Surrogate-model predictions

compound  space group  case  functional  remark  result
periclase (MgO)  -  F_O-V_Mg pair  ML-HSE06  -  binding energy with the Fermi level at mid-gap 1.36 eV
InGaAs2  P-4m2  Zn(i) with charge 0, ordered zinc-blende  ML-estimated r2SCAN  -  rate-limiting migration barrier 0.51 eV
cubic Y2O3  -  N substituting for O and Ti on the Y sublattice on neighbouring sites  surrogate HSE06  -  complex binding energy, N_O(0) + Ti_Y(+1) → N_O–Ti_Y(+1) 0.56 eV
zinc-blende GaAs  -  Ag_Ga substitutional defect paired with O on the As sublattice at nearest-neighbour distance  ML-estimated HSE06  -  binding energy for all-neutral constituents 2.04 eV
monoclinic ZrO2  -  Re_Zr-Cl_i pair  ML-predicted HSE06  shallow levels aren't counted  +3/+2 level, VBM-referenced 2.01 eV
monoclinic HfO2  -  P on Hf's site next to interstitial F  surrogate HSE06  shallow levels aren't counted  transition level above valence band (0/-2) 4.3 eV
ZrSiO4  I41/amd  nearest-neighbor pair of a Li atom at an interstitial site and P substituting for Zr  estimated HSE06  -  neutral complex dissociation energy 3.27 eV
Sc2O3  -  diffusing Ni interstitials in charge state +1, bixbyite  ML-estimated r2SCAN  -  diffusion barrier 0.85 eV